| formula | symmetry | case | theory | remark | result |
|---|---|---|---|---|---|
| ordered Mg2.5Zn2.5Tl3 | Pmmm | (001) surface plane | ML-r²SCAN | - | work function φ 3.86 eV |
| Y5Si3/CdZnTe2(110) stack | - | - | ML-r²SCAN with HSE06 band edges | this method failed a lab check | n-type SBH 0.21 eV |
| Sc2RhIn | Fm-3m | (111) surface plane | ML-r²SCAN | - | work function φ 3.71 eV |
| Hf19.3Zr15.8La3.5O33.8N27.7 glass | - | - | ML-r²SCAN+rVV10 | a learned potential made the glass | material density 7.80 g/cc |
| InS(010) on BaO(100) | - | - | ML-r²SCAN+rVV10 with HSE06 band edges | - | valence band discontinuity ΔEv (positive if higher in the film) -1.16 eV |
| Ba2TiS4 | P21/m | La-for-Ba substitution | ML-HSE06 | further charges may be stable | (+/0) charge transition level above the VBM 2.67 eV |
| CuAu(101)/MgSiN2(010) | - | - | ML-r²SCAN+rVV10 | this method failed a lab check | W_sep 1.38 J m⁻² |
| Bi2Si4O11 | P42/m | - | ML-r²SCAN | - | mh 3.8 m_0 |
| GaTeSe2 | Pm | - | ML-r²SCAN+rVV10 | - | average electron effective mass 0.36 m_0 |
| Ga0.875Al0.125N/Al0.9375In0.0625N heterojunction, pseudomorphic on ZnO(0001) | - | - | ML-HSE06 with spin–orbit coupling | this method failed a lab check | valence band discontinuity ΔEv (positive if higher in the first layer) 0.40 eV |
| a-Sc0.53Hf0.47O1.417N0.212 | - | - | ML-r²SCAN+rVV10 | a learned potential made the glass | Young's modulus E 147 GPa |
| AlSe | P-6m2 | Al and Se on each other's sites, charge: 0 | ML-r²SCAN+rVV10 | - | swap energy ΔE_swap for two nearby atoms 5.06 eV |
| a-(ZnO)0.663(In2O3)0.143(WO3)0.194 | - | - | ML-r²SCAN | a learned potential made the glass | static dielectric constant 15.5 |
| Mg3MoO6 | R-3 | - | ML-r²SCAN | - | optical dielectric constant 4.25 |
| La2MgGeO6 | R-3 | (10-11) surface, from the bulk band edges | ML-HSE06 | - | valence band maximum below the vacuum level 5.02 eV |
| a-C55N18Si15H12 (ρ = 2.856 g/cm³) | - | - | ML-r²SCAN+rVV10 | a learned potential made the glass | formation energy E_f 0.04 eV per atom |